| formula | space group | system | method | surface energy [J/m²] |
|---|---|---|---|---|
| CaSrSi(001) surface | P4/nmm, No. 129 | - | ML-r2SCAN | 0.50 |
| YFe4N | P6/mmm | (11-22) surface | ML-r2SCAN | 2.00 |